Output of a DFT surrogate for materials that may not exist (not simulated directly).

compound	symmetry	case	method	remark	result
BaHf0.25Ti0.75O3/Sr0.5Pb0.5Hf0.75Sn0.25O3 on Ba0.5Pb0.5TiO3(001)	-	-	an ML model of a dielectric-dependent hybrid + SOC	this method failed a lab check	valence-band offset (BaHf0.25Ti0.75O3 minus Sr0.5Pb0.5Hf0.75Sn0.25O3) -0.7 eV
amorphous Al53Si44La3 oxynitride with 12% N	-	-	ML-r2SCAN	a learned potential made the glass	energy of formation -2.8 eV atom⁻¹
Ba3Si4C6	P6/mmm, #191	-	ML-r2SCAN	-	predicted E_gap 0.0 eV
monolayer SnSe on TiTe2	-	-	ML-r²SCAN+rVV10	-	unrelaxed work of separation W_sep 0.4 J m-2
Mg2GaAs3 (010)	Cc, #9	-	ML-r²SCAN+rVV10	-	E_surf 0.7 J m-2
Cu3Se2 on GaN(10-10)	-	-	ML-r²SCAN with HSE06 band edges	this method failed a lab check	Schottky barrier to the conduction band 1.4 eV
CsY2CuS4 (010)	Cmcm, #63	from the bulk band edges	ML-r2SCAN	-	E_vac − E_VBM 2.1 eV
MoTc on amorphous ZrO2	-	-	ML-r2SCAN	a learned potential made the glass; this method failed a lab check	effective gate work function φ_m,eff 4.1 eV
amorphous Ga44Bi32Al24 oxynitride with 52% N	-	-	ML-r²SCAN+rVV10	a learned potential made the glass	formation energy E_f -1.3 eV atom⁻¹
Ca6SeS5	C2/m	-	ML-r²SCAN+rVV10	without LO-TO splitting	top zone-centre optical mode 293 cm^-1
Li2MgSiO4 (lithium magnesium orthosilicate)	Pc, #7	-	ML-r2SCAN	-	static ε_r 5.7
Sc on 6H-SiC(0001)	-	-	ML-r2SCAN	-	interface energy -0.7 J m-2